crystal & symmetry & system & theory & work function [eV] \\
\hline
Ta2BeB & P21/m & (001) surface & ML-DFT (r2SCAN) & 4.1 \\
NaHgSn & #12 & (31-2)-oriented surface & ML-r2SCAN+rVV10 & 3.6 \\
MgHf3N4 & #221 & (111)-oriented surface & ML-DFT (r2SCAN) & 3.3 \\
TiSMn & #59 & (013)-oriented surface & ML-r2SCAN+rVV10 & 3.9 \\
Ca3Pd6Bi5 & #59 & (010)-oriented surface & ML-DFT (r2SCAN) & 3.9 \\
CaY2Ni & #123 & (101)-oriented surface & ML-DFT (r2SCAN) & 2.9 \\
Nb10Al2B17C2 & #42 & (100)-oriented surface & ML-DFT (r2SCAN) & 4.3 \\
Sc2TlTe & #194 & (10-12)-oriented surface & ML-DFT (r2SCAN) & 3.2 \\
HfW4C5 & #166 & (10-14)-oriented surface & ML-DFT (r2SCAN) & 4.3 \\
V7NbSn4 & #71 & (001)-oriented surface & ML-r2SCAN+rVV10 & 4.4 \\
Tm3Pt4 & #148 & (0001)-oriented surface & ML-DFT (r2SCAN) & 3.6 \\
Ga3Si11 & #71 & (100)-oriented surface & ML-DFT (r2SCAN) & 4.7 \\
YSc2Mg3 & P4/mmm & (001) surface & ML-DFT (r2SCAN) & 3.0 \\
Ta6Ti3Re & P21/m & (10-2) surface & ML-DFT (r2SCAN) & 4.4 \\
LaAl3 & R-3m & (02-21) surface & ML-DFT (r2SCAN) & 3.6 \\
BiSn2 & #12 & (112)-oriented surface & ML-DFT (r2SCAN) & 4.1 \\